Estimated by a model fitted to DFT

1. monoclinic HfO2, Ti on Hf's site next to interstitial H: ML-estimated HSE06 fixed-charge binding energy (q = 0) 0.57 eV
2. anatase (TiO2), nearest-neighbour pair of a single W atom replacing Ti and Si on the Ti sublattice: ML-predicted HSE06 neutral complex dissociation energy 0.01 eV
3. wurtzite GaN, Ta replacing a Ga atom beside a Ni_Ga substitution: ML-estimated HSE06 fixed-charge binding energy for Ni_Ga(-1) + Ta_Ga(+1) → Ni_Ga–Ta_Ga(0) 0.63 eV
4. c-BAs, single Na atom replacing B next to Be occupying one B site: ML-estimated HSE06 binding energy (positive if they attract) (Fermi level at the valence band's top) 0.64 eV
5. 4H-SiC, Nb replacing a Si atom paired with S substituting for Si: ML-predicted HSE06 (remark: shallow levels aren't counted) ε(+1/0) referenced to the valence band edge 2.26 eV
6. zinc-blende ZnTe, interstitial W atoms with charge 0: surrogate r2SCAN hopping barrier for long-range diffusion 1.15 eV
7. α-Al2O3, W on Al's site next to Zr on Al's site: ML-HSE06 binding energy (positive if they attract) (W_Al(+1) + Zr_Al(+1) → W_Al–Zr_Al(+2)) -0.11 eV
8. A-lanthanum oxide, Na substituting for La next to a vanadium interstitial defect: surrogate HSE06 (remark: shallow levels aren't counted) (−1/−2) level relative to the valence band maximum 4.47 eV
9. alpha-quartz SiO2, B on Si's site next to Te on O's site: ML-estimated HSE06 stabilization energy of the pair in B_Si(0) + Te_O(+1) → B_Si–Te_O(+1) 3.89 eV
10. quartz-type GeO2, first-neighbour pair formed by substitutional Ti on the Ge site and Ge occupying one O site: ML-estimated HSE06 complex binding energy, Ge_O(0) + Ti_Ge(0) → Ge_O–Ti_Ge(0) 0.2 eV
11. Si (Fd-3m), In_Si–V_Si pair carrying total charge -2, diamond-cubic: estimated HSE06 hopping barrier for long-range diffusion 2.04 eV
12. rutile SnO2 (P42/mnm), nearest-neighbor pair of a H interstitial and Ti replacing a Sn atom: ML-predicted HSE06 binding energy (positive if they attract) (between neutral defects) 0.23 eV
13. 2H-WS2 (P63/mmc), 1NN complex of substitutional Ti on the W site with the O_S substitutional defect: estimated HSE06 binding energy (attraction positive) for O_S(0) + Ti_W(-1) → O_S–Ti_W(-1) 0.37 eV
14. zinc-blende GaAs, As on Ga's site next to Sn on Ga's site: ML-predicted HSE06 (remark: shallow levels aren't counted) thermodynamic charge transition level (+2/+1) from the valence band 0.49 eV
15. zinc-blende ZnS, complex of chlorine at a sulfur site and tin replacing a zinc atom: surrogate HSE06 binding energy (positive if they attract) (Cl_S(+1) + Sn_Zn(+2) → Cl_S–Sn_Zn(+3)) -1.07 eV
16. rhombohedral LaAlO3, interstitial Bi atoms carrying total charge +3: estimated r2SCAN migration barrier 1.74 eV
17. orthorhombic YF3, interstitial B in charge state -1: ML-r2SCAN diffusion barrier 1.06 eV
18. C (Fd-3m), silver at a carbon site next to magnesium at a carbon site: estimated HSE06 (remark: shallow levels aren't counted) transition level for 0/-1 relative to the VBM 2 eV
19. sphalerite-type CdTe, I_Te substitutional defect paired with the Ge_Cd substitutional defect at nearest-neighbour distance: estimated HSE06 (remark: shallow levels aren't counted) +3/+1 level, VBM-referenced 0.26 eV
20. HfZrO4 (Pc), C occupying one Hf site with a single Sr atom replacing Zr as its nearest neighbour, an ordered alloy: ML-estimated HSE06 binding energy (positive if they attract) (C_Hf(+1) + Sr_Zr(0) → C_Hf–Sr_Zr(+1)) 1.8 eV
21. bixbyite In2O3, S on the O sublattice and an interstitial O atom side by side: ML-HSE06 energy lowering upon pairing, S_O(+4) + O_i(+1) → S_O–O_i(+5) 2.06 eV
22. Y3Al5O12, 0 state of S atom at an interstitial site, garnet: ML-predicted HSE06 kinetic barrier to long-range diffusion 0.9 eV
23. monoclinic ZrO2, As atom occupying an O site paired with a Mg atom occupying a Zr site: estimated HSE06 (remark: shallow levels aren't counted) (+3/+1) level measured from the valence band maximum 2.42 eV
24. wurtzite ZnO, Si occupying one Zn site directly beside interstitial Li: ML-predicted HSE06 binding energy evaluated at the valence band's top -1.03 eV